About these data: all values are estimated by a machine-learned model of the named method and are neither calculated nor measured. Some random noise has been added.

For the relaxed adhesion energy (work per area to split the interface, minimized over which surface keeps the impurity) for Sb(0001)/Al2O3(100) (β-gallia type) with fluorine at a dose of 9.2e14 cm^-2 between film and substrate (remark: this method failed a lab check: a work of adhesion's change between two substrates), the ML-estimated r2SCAN+rVV10 value is 0.5 J m⁻².
Result for the Ag(111)/ZrO2(-111) (baddeleyite type) stack with 3.8 atoms/nm² of boron between the layers (remark: not checked against measurements), ML-estimated r²SCAN level, relaxed work of separation (cost per unit area of detaching the film, with the impurity on the more favourable face): 0.6 J m⁻².
For monoclinic tungsten trioxide-structured WO3(010) coated with Pt(111), with 1.4e15 chlorine atoms per square centimetre at the boundary (remark: this method failed a lab check: a work of adhesion's change between two substrates), the relaxed work of separation at the ML-estimated r2SCAN+rVV10 level of theory is about 0.5 J m⁻².
Note that the ML-estimated r2SCAN+rVV10 separation energy per unit area (after relaxation, impurity kept on the side that minimizes the energy) for TiN(001) bonded to Fe2P-structured Pd2Si(11-21) with sulfur impurities at 5.6e14 cm⁻² in between (remark: this method has passed no lab check, and failed one on pairs that react) is 1.2 J m⁻².
For a film of W(110) on TaN-terminated ε-Fe2N-structured Ta2N(10-11) with an amount of carbon equivalent to 0.80 ML at the interface (remark: this method has passed no lab check, and failed one on pairs that react), the relaxed work of adhesion at the ML-estimated r2SCAN+rVV10 level of theory is 3.55 J m⁻².
Applied to Ag(111) on scheelite-structured CaMoO4(112) with boron at 0.93 monolayer coverage between them (remark: this method failed a lab check: a work of adhesion's change between two substrates), ML-estimated r2SCAN+rVV10 gives the relaxed adhesion energy (work per area to split the interface, minimized over which surface keeps the impurity) as 0.86 J m⁻².
Checked the ML-estimated r²SCAN relaxed separation work (lower of the values for leaving the impurity on the film or on the substrate) for the Ti(0001)/bismite-structured Bi2O3(-101) stack with boron at a dose of 1.1e15 cm^-2 between the layers (remark: not checked against measurements) and got 3.3 J m⁻².
Property: relaxed separation work; system: the Al3Sc(111)/rock salt-structured ZrC(001) interface after the addition of a sheet density of 1.1e15 boron atoms per cm² (remark: not checked against measurements); ML-estimated r²SCAN value: about 2.6 J m⁻².
According to ML-estimated r2SCAN+rVV10, the relaxed interfacial work of separation for the Al(111)/C49-structured HfSi2(111) junction incorporating 6.1 atoms/nm² of hydrogen (remark: this method has passed no lab check, and failed one on pairs that react) equals 1.51 J m⁻².
Based on ML-estimated r2SCAN+rVV10, the relaxed work of separation (impurity left on the energetically preferred surface) for the Pb(001)-on-β-YF3-structured YF3(001) interface carrying chromium at a coverage of 1.10 ML (remark: this method failed a lab check: a work of adhesion's change between two substrates) is estimated at 0.66 J m⁻².
The entry for the interface between Ta(110) and TiAl-terminated antiperovskite-structured Ti3AlN(001) containing an amount of nitrogen equivalent to 1/3 ML (remark: not checked against measurements) records the ML-estimated r²SCAN work of separation after relaxation as 3.1 J m⁻².
